Machine-learning estimates, not calculations

ML-r2SCAN+rVV10 run on Zn(0001) coating on B-terminated MoB2(0001) (rhombohedral MoB2 type) (remark: this method has passed no lab check, and failed one on pairs that react) finished: work of separation = 1.65 J/m²
ML-r2SCAN+rVV10 run on CuZn(110) coating on Al2SiO5(101) (andalusite type) (remark: this method failed a lab check: a work of adhesion's change between two substrates) finished: work of separation = 0.75 J/m²
ML-r2SCAN+rVV10 run on C2/m Nb2Se(001) on P-3m1 PtS2(0001) (remark: this method failed a lab check: work of separation) finished: work of separation = 0.71 J/m²
ML-r2SCAN+rVV10 run on orthorhombic IrSi(011) on an orthorhombic NiGe(001) substrate finished: work of separation = 3.55 J/m²
ML-r2SCAN+rVV10 run on Fm-3m NiSi2(110) on Fm-3m PbSe(110) (remark: this method failed a lab check: work of separation) finished: work of separation = 0.77 J/m²
ML-r2SCAN+rVV10 run on orthorhombic SrGd2O4(001) on a cubic BaSnO3(110) substrate finished: work of separation = 1.83 J/m²
ML-r2SCAN+rVV10 run on P63/mmc Mg(0001) on Pm-3m TiIr3(110) finished: work of separation = 3.77 J/m²
ML-r2SCAN+rVV10 run on tetragonal Cu2ZnSiTe4(001) on a cubic GaSb(100) substrate finished: work of separation = 1.28 J/m²
ML-r2SCAN+rVV10 run on Pm-3m FeCo(110) on Fd-3m La2Zr2O7(110) (remark: this method failed a lab check: work of separation) finished: work of separation = 0.9 J/m²
ML-r2SCAN+rVV10 run on CrSi2-type NbGe2(0001) on a monoclinic NbAs2(10-1) substrate finished: work of separation = 1.91 J/m²
ML-r2SCAN+rVV10 run on orthorhombic ScGe(010) on a cubic Si(100) substrate (remark: this method failed a lab check: work of separation) finished: work of separation = 2.48 J/m²
ML-r2SCAN+rVV10 run on cubic MgPd(110) on a rhombohedral Y2C(0001) substrate finished: work of separation = 2.39 J/m²
ML-r2SCAN+rVV10 run on F-43m AlAs(100) on Fd-3m Si(110) finished: work of separation = 2.36 J/m²
ML-r2SCAN+rVV10 run on hexagonal WC(10-10) on a hexagonal YSi2(10-11) substrate finished: work of separation = 2.73 J/m²
ML-r2SCAN+rVV10 run on tetragonal NbP(001) on a cubic Tl2PtCl6(110) substrate (remark: this method failed a lab check: work of separation) finished: work of separation = 2.32 J/m²
ML-r2SCAN+rVV10 run on cubic CuI(100) on an orthorhombic RuP2(101) substrate finished: work of separation = 0.93 J/m²
ML-r2SCAN+rVV10 run on orthorhombic IrGe(001) on an α-Co2Si(100) substrate finished: work of separation = 3.7 J/m²
ML-r2SCAN+rVV10 run on cubic Nb3Pt(110) on a cubic LaSe(100) substrate finished: work of separation = 2.27 J/m²
ML-r2SCAN+rVV10 run on α-Ti3AlC2(0001) on an orthorhombic Ge2ON2(010) substrate (remark: this method failed a lab check: work of separation) finished: work of separation = 4.88 J/m²
ML-r2SCAN+rVV10 run on cubic RuAl(110) on a trigonal SrMg2As2(10-11) substrate (remark: this method failed a lab check: work of separation) finished: work of separation = 1.55 J/m²
ML-r2SCAN+rVV10 run on Fm-3m Fe3Si(111) on P42/mnm CrO2(101) finished: work of separation = 2.81 J/m²
ML-r2SCAN+rVV10 run on tetragonal Hf2Si(211) on a hexagonal Ti2AlC(0001) substrate finished: work of separation = 4.11 J/m²
ML-r2SCAN+rVV10 run on hexagonal AuSn(0001) on a tetragonal Cr5B3(112) substrate finished: work of separation = 3.22 J/m²
ML-r2SCAN+rVV10 run on cubic RhSi(111) on a rhombohedral CaPtF6(01-12) substrate (remark: this method failed a lab check: work of separation) finished: work of separation = 0.92 J/m²
ML-r2SCAN+rVV10 run on P4/nmm Bi2OS2(001) on I41/a BaWO4(001) finished: work of separation = 0.6 J/m²
ML-r2SCAN+rVV10 run on cubic ZnTe(111)B on a rhombohedral Sb2Te2Se(0001) substrate finished: work of separation = 0.27 J/m²
ML-r2SCAN+rVV10 run on Sn(100) coating on Ta-terminated Ta2AlC(0001) (211 MAX type) (remark: this method has passed no lab check, and failed one on pairs that react) finished: work of separation = 3.15 J/m²
ML-r2SCAN+rVV10 run on hexagonal Ti2InN(0001) on a monoclinic Ta2O5(100) substrate (remark: this method failed a lab check: work of separation) finished: work of separation = 3.14 J/m²
ML-r2SCAN+rVV10 run on Tl(0001) coating on ZrSiO4(101) (zircon type) (remark: this method failed a lab check: a work of adhesion's change between two substrates) finished: work of separation = 0.78 J/m²
ML-r2SCAN+rVV10 run on tetragonal NbP(101) on a monoclinic B4C(010) substrate (remark: this method failed a lab check: work of separation) finished: work of separation = 3.28 J/m²
ML-r2SCAN+rVV10 run on P6/mmm TaB2(0001) on R-3c LaCuO3(11-20) finished: work of separation = 5.72 J/m²
ML-r2SCAN+rVV10 run on P4/mmm TiAlN2(001) [rock salt (100)] on Pm-3m ScPt(111) finished: work of separation = 2.18 J/m²